Gd2CaTiO6 (space group No. 119) by ML-r²SCAN -> electron effective mass 1.6 m_0
Ba3As2S8 (space group No. 14) by ML-r2SCAN+rVV10 -> electron effective mass 0.7 m_0
KRb2In2Cu3SbCl18 (space group No. 19) by ML-r2SCAN+rVV10 -> electron effective mass 18 m_0
Ca2GaGeN (space group P21/m) by ML-r²SCAN -> electron effective mass 0.6 m_0
Ba2CrSbO6 (space group P21/m) by ML-r2SCAN+U -> electron effective mass 0.7 m_0
Li3InH6 (space group No. 14) by ML-r²SCAN -> electron effective mass 0.5 m_0
RbLiThSe3 (space group No. 63) by ML-r2SCAN+rVV10 -> electron effective mass 1.0 m_0
MnB2F8 (space group No. 12) by ML-r2SCAN+U+rVV10 -> electron effective mass 4 m_0
LiVO(PO4) (space group No. 2) by ML-r2SCAN+U -> electron effective mass 3 m_0
C23H32N4 (space group No. 1) by ML-r2SCAN+rVV10, without spin-orbit coupling, over all directions -> electron effective mass 7 m_0
Ba2FeSn5OsO14 (space group P21/c) by ML-r²SCAN -> electron effective mass 0.5 m_0
KBeCl3 (space group C2/m) by ML-r2SCAN+rVV10 -> electron effective mass 0.4 m_0